Neural-network predictions for materials that may not exist

Calculations on neutral V_Bi in Bi₂PtY in P4/nmm, no. 129 (at the Bi-rich extreme) with ML-r²SCAN yield a formation energy of 0.69 eV.
With ML-HSE06, we obtain for neutral V_O in MoNiO₄ in P2/c, no. 13 (at the O-rich extreme) a formation energy of 4.13 eV.
With ML-r²SCAN, we obtain for neutral V_Pd in PdMnNi₂Sb₂ in R3m, no. 160 (at the Pd-rich extreme) a formation energy of 0.87 eV.
With ML-r2SCAN+rVV10, we obtain for neutral V_Al in AlBa₃As₃ in Pnma, no. 62 (at the Al-rich extreme) a formation energy of 3.01 eV.
With ML-r²SCAN, we obtain for neutral V_O in Hf₆GaO₃ in P2₁/m, no. 11 (at the O-rich extreme) a formation energy of 5.39 eV.
Calculations on neutral V_Mo in In₂Te₃Mo₆W₂O₁₆ in P2₁, no. 4 (at the Mo-rich extreme) with ML-r2SCAN+rVV10 yield a formation energy of 3.16 eV.
With ML-r²SCAN, we obtain for a neutral Al vacancy in MoZnAl2 in I-4m2 (Al-rich) a formation energy of 2.68 eV.
With ML-r²SCAN, we obtain for neutral V_Ga in GaMn₂B₂ in Cmmm, no. 65 (at the Ga-rich extreme) a formation energy of 1.13 eV.